Surrogate-model predictions

When a film of MnS(100) [Fm$\bar{3}$m] on CaSO$_{4}$(010) [Cmcm] is calculated with estimated r²SCAN+rVV10, the work of separation per unit area is 0.5 J/m^2.
We ran estimated r²SCAN+rVV10 on I4/mmm Ca4P2O(101) on C2/c ZnSiO3(100) and found that its work of separation per unit area is 1.88 J/m^2.